Neural-network predictions for materials that may not exist (not calculations):

When N_S in hexagonal Y3CuGeS7 (P6_3) is calculated with ML-HSE06 (remark: further charges may be stable), the E(0/-) - E_VBM is 0.6 eV.